Q: What does ML-r2SCAN give for TaNi4B4 (space group P42/n, tetragonal)?
A: The bulk modulus is 266 GPa.

Task: estimate the ML-r2SCAN result for MgZn4InAlO8 (space group P21/c, monoclinic).
Answer: bulk modulus 154 GPa